Estimated by a model fitted to DFT

W(110) (Im-3m)/RbHoSe2(0001) (R-3m) was studied in ML-predicted r²SCAN+rVV10 (remark: this method failed a lab check: work of separation), where its W_sep equals 0.33 J m⁻².

Within ML-predicted r²SCAN+rVV10, TaN(10-10) (P-62m)/Ba3As2O8(01-12) (R-3m) (remark: this method failed a lab check: work of separation) is found to have a W_sep of 1.29 J m⁻².

Si2N2O(110) (Cmc2_1)/PtF4(010) (Fdd2) was studied in ML-predicted r²SCAN+rVV10, where its W_sep equals 2.75 J m⁻².

Within ML-predicted r²SCAN+rVV10, Si2CN4(100) (Aea2)/BaZnF4(010) (Cmc2_1) is found to have a W_sep of 0.9 J m⁻².

TaB2(10-11) (P6/mmm)/HfB2(0001) (P6/mmm) was studied in ML-predicted r²SCAN+rVV10, where its W_sep equals 5.01 J m⁻².

Within ML-predicted r²SCAN+rVV10, Cmcm Sr2Ta2O7(010) on Fm-3m Mg2Si(110) is found to have a W_sep of 0.66 J m⁻².

AuZn(100) (Pm-3m)/SiO2(001) (I-42d) was studied in ML-predicted r²SCAN+rVV10 (remark: this method failed a lab check: work of separation), where its W_sep equals 1.8 J m⁻².

Within ML-predicted r²SCAN+rVV10, Fm-3m Cu(111) on P63/mmc LiO(10-12) (remark: this method failed a lab check: work of separation) is found to have a W_sep of 1.52 J m⁻².

Within ML-predicted r²SCAN+rVV10, RhSi(110) (P2_13)/ScGe2(010) (Cmcm) is found to have a W_sep of 2.51 J m⁻².

V(100) (Im-3m)/YGe(001) (Cmcm) was studied in ML-predicted r²SCAN+rVV10, where its W_sep equals 2.6 J m⁻².

Y(0001) on YVO4(100) (zircon structure) was studied in ML-predicted r²SCAN+rVV10 (remark: this method failed a lab check: a work of adhesion's change between two substrates), where its W_sep equals 2.29 J m⁻².

BaTiF6(01-12) (R-3m)/HfZrO4(001) (P2_1) [ferroelectric hafnia (100)] was studied in ML-predicted r²SCAN+rVV10, where its W_sep equals 1.16 J m⁻².

HfTe3(001) (P2_1/m)/ZnS(100) (F-43m) was studied in ML-predicted r²SCAN+rVV10 (remark: this method failed a lab check: work of separation), where its W_sep equals 0.37 J m⁻².

V(100) (Im-3m)/La2O3(0001) (P-3m1) was studied in ML-predicted r²SCAN+rVV10 (remark: this method failed a lab check: work of separation), where its W_sep equals 1.8 J m⁻².

Within ML-predicted r²SCAN+rVV10, PtTe2(0001) (P-3m1)/LaPb3(111) (Pm-3m) is found to have a W_sep of 0.84 J m⁻².

Within ML-predicted r²SCAN+rVV10, ScPt3(110) (Pm-3m)/SrTiO3(100) (Pm-3m) (remark: this method failed a lab check: work of separation) is found to have a W_sep of 1.96 J m⁻².

Within ML-predicted r²SCAN+rVV10, Os(0001)/Y2SiO5(001) (remark: this method failed a lab check: a work of adhesion's change between two substrates) is found to have a W_sep of 1.13 J m⁻².

Within ML-predicted r²SCAN+rVV10, Pb(111)/ZnTiO3(0001) (remark: this method failed a lab check: a work of adhesion's change between two substrates) is found to have a W_sep of 0.66 J m⁻².

Within ML-predicted r²SCAN+rVV10, TaB(010) (Cmcm)/AgGaTe2(101) (I-42d) (remark: this method failed a lab check: work of separation) is found to have a W_sep of 2.73 J m⁻².

Co2MnSi(110) (Fm-3m)/ZrAl3(001) (I4/mmm) was studied in ML-predicted r²SCAN+rVV10, where its W_sep equals 3.55 J m⁻².

W(110)/MoC(10−11) was studied in ML-predicted r²SCAN+rVV10 (remark: this method has passed no lab check, and failed one on pairs that react), where its W_sep equals 4.77 J m⁻².

Within ML-predicted r²SCAN+rVV10, PdGa(110) (P2_13)/PdAs2(110) (Pa-3) is found to have a W_sep of 2.08 J m⁻².

Ir2Si(100) (Pnma)/Co2MnGa(110) (Fm-3m) was studied in ML-predicted r²SCAN+rVV10, where its W_sep equals 4.13 J m⁻².

Within ML-predicted r²SCAN+rVV10, P63/mmc Mg(0001) on Fm-3m Ir(111) is found to have a W_sep of 3.56 J m⁻².

Pm-3m Sr3SnO(110) on P63/mmc Cr2AlC(10-10) was studied in ML-predicted r²SCAN+rVV10, where its W_sep equals 1.38 J m⁻².

Within ML-predicted r²SCAN+rVV10, SrAs(10-10) (P-62m)/TiPtGe(110) (F-43m) is found to have a W_sep of 2.11 J m⁻².

TiAl3(001) (I4/mmm)/TiRu(110) (Pm-3m) was studied in ML-predicted r²SCAN+rVV10, where its W_sep equals 4.08 J m⁻².

Within ML-predicted r²SCAN+rVV10, R-3m Bi(01-12) on I4/mmm In(101) is found to have a W_sep of 0.78 J m⁻².

Within ML-predicted r²SCAN+rVV10, NaH(100) (Fm-3m)/HfGeO4(001) (I4_1/a) is found to have a W_sep of 0.83 J m⁻².

P63/mmc NiSb(10-10) on P63/mmc Ti3AlC2(0001) was studied in ML-predicted r²SCAN+rVV10, where its W_sep equals 3 J m⁻².

MoP(10-10) (P-6m2)/Pd(111) (Fm-3m) was studied in ML-predicted r²SCAN+rVV10, where its W_sep equals 4 J m⁻².

Within ML-predicted r²SCAN+rVV10, Cu(111) (Fm-3m)/YNi2(110) (Fd-3m) is found to have a W_sep of 3.4 J m⁻².